Crystal & Space group & Method & Shear modulus μ [GPa] \\
\hline
IrZr3W2CN3 & Fddd & ML-DFT-PBEsol & 155 \\